Calculated results with some random noise added

Task: estimate the approximate HSE06 result for Sn on Ga's site next to a vacancy of Ga in zinc-blende GaAs (remark: Sn_Ga–v_Ga can rearrange into a lower defect; v_Ga can rearrange into a lower defect).
Answer: binding energy at E_F = mid-gap 0.95 eV

Task: estimate the approximate HSE06 result for a complex of a Ta_Sn substitution and a H interstitial in cassiterite (SnO2).
Answer: binding energy of the pair in charge state +2 -0.2 eV